ML-r2SCAN+rVV10 shifted to the HSE06 gap predicts that Cu2Zn3S4 (P21) has a direct optical absorption onset E_onset at 10 μm⁻¹ of 3.55 eV.